Learned estimates of DFT results.

formula	method	interfacial dipole shift [eV]
Pnma CaTiO3(100) on P42/mnm TiO2(101)	ML-r2SCAN+rVV10	-1.03